platinum (100) contact to 1L-HfSe₂ by ML-r2SCAN+rVV10 with HSE06 band edges (remark: this method failed a lab check) => electron barrier height 0.49 eV
amorphous Al–Ge–La–O (27.9 at.% Al, 6.6 at.% Ge, 4.3 at.% La and 61.3 at.% O) by ML-r2SCAN+rVV10 (remark: a learned potential made the glass) => E 126 GPa
orthorhombic FeZn₂Sr₂Ba₆ (space group Cmcm, orthorhombic) by ML-DFT (r2SCAN) => E_form 0.04 eV atom⁻¹
holmium (0001) (P6₃/mmc) with a lead selenide (100) (Fm-3m) overlayer by ML-r2SCAN+rVV10 (remark: this method failed a lab check) => work of separation 2.35 J/m2
rhombohedral ordered Mg₀.₂Cd₀.₈Te (space group R3m, rhombohedral), Te on the Cd site (Te_Cd) by ML-r2SCAN+rVV10 with HSE06 band edges (remark: further charges may be stable) => donor level (+/0) above Ev 0.45 eV
amorphous AsSeS (atomic ratio As:Se:S = 3:92:5) by ML-r2SCAN+rVV10 (remark: a learned potential made the glass) => density 4.09 g/cm³
germanium/ZnSe₁₋ₓTeₓ (x = 0.625) grown on Si₀.₇₅Ge₀.₂₅(001) by ML-HSE06 with spin–orbit coupling (remark: this method failed a lab check) => conduction band offset of the second layer with respect to the first layer 0.21 eV
rhombohedral Hg₂Sc₂MgTe₃O₃ (space group R3c, rhombohedral) by ML-r2SCAN+rVV10 => average electron effective mass 0.45 m_e
4H-SiC channel with an amorphous SiₓHf₁₋ₓO₂ (x = 0.7) dielectric by ML-r2SCAN with hybrid band edges (remark: a learned potential made the glass; this method failed a lab check) => CBO (insulator relative to the semiconductor) 2.24 eV
cubic Al₃RuY (space group Pm-3m, cubic) by ML-DFT (r2SCAN) => intraband plasma frequency 3.32 eV
Sc4RuBi (space group C2/c), neutral Sc vacancy, Sc-rich by ML-DFT (r2SCAN) => defect formation enthalpy ΔHf 1.51 eV
trigonal PaInRa₂O₆ (space group P-3m1, trigonal) by ML-hybrid DFT (HSE06) => high-frequency dielectric constant ε∞ 4.04
Ti8Si (space group C2/c) by ML-DFT (r2SCAN) => predicted bandgap 0.00 eV
amorphous Sn57Al28In15 oxide by ML-DFT (r2SCAN) (remark: a learned potential made the glass) => static relative permittivity εr 13.4
Ni3W4O11 (space group I4mm) by ML-DFT (r2SCAN) (remark: without LO-TO splitting) => highest phonon wavenumber at q = 0 (without LO–TO splitting) 803 cm-1
tetragonal Au₄Cu₁₂ZnTi₃Sc₄ (space group P4mm, tetragonal) by ML-DFT (r2SCAN) => resistivity ρ at 300 K 33.9 micro-ohm cm
gallium nitride (0001)A (P6₃mc) with a TiRe (110) (Pm-3m) overlayer by ML-r2SCAN+rVV10 (remark: this method failed a lab check) => work of separation 4.11 J/m2
Zn3Fe4Rh2P6 (space group I4/mmm) by ML-DFT (r2SCAN) => E_form -0.34 eV atom⁻¹
crystalline hafnium/amorphous silica gate stack by ML-DFT (r2SCAN) (remark: a learned potential made the glass) => unrelaxed work of separation 3.34 J/m2
orthorhombic V₅Si₄ (space group Pnma, orthorhombic), (101) surface plane by ML-DFT (r2SCAN) => workfunction 4.48 eV
MoIr–zinc oxide (0001) interface by ML-r2SCAN with HSE06 band edges (remark: this method failed a lab check) => electron barrier height 0.44 eV
tetragonal manganese aluminum boride (Mn₂AlB₂) (space group P4/mbm, tetragonal) by ML-DFT (PBEsol) => G 182 GPa
cubic Mo₂SrO₄ (space group Fd-3m, cubic) by ML-r2SCAN+U+rVV10 => predicted bandgap 2.74 eV
Os₃In/amorphous zirconia gate stack by ML-DFT (r2SCAN) (remark: a learned potential made the glass) => unrelaxed work of separation 0.83 J/m2
tetragonal Co₄Au₂Pd (space group I4/mmm, tetragonal) by ML-DFT (r2SCAN) => predicted bandgap 0.00 eV
molybdenum–H-terminated diamond (100) interface by ML-DFT (r2SCAN) => interfacial energy 3.37 J/m2
cubic RuFeVSi (space group F-43m, cubic), (110) surface plane by ML-RPBE => RPBE ΔE_ads(*O) -1.19 eV
tetragonal BiAg₂Ti₃Sc₆O₄ (space group I4/mmm, tetragonal), neutral missing Ti atom (V_Ti), Ti-rich limit by ML-DFT (r2SCAN) => defect formation enthalpy ΔHf 1.40 eV
amorphous Si–B–Ba–O–N (18.2 at.% Si, 14.1 at.% B, 9.1 at.% Ba, 42.2 at.% O and 16.4 at.% N) by ML-r2SCAN+rVV10 (remark: a learned potential made the glass) => density 3.28 g/cm³
monoclinic PdSr₆Se₅ (space group C2/m, monoclinic) by ML-r2SCAN and r2SCAN+rVV10 => static dielectric constant ε0 11.6
monoclinic Cd₂Sb₃I (space group C2/c, monoclinic) by ML-r2SCAN+rVV10 => compression modulus 32.7 GPa
Ge12Se4S7O (space group C2/m) by ML-r2SCAN+rVV10 => hole eff. mass 0.51 m_e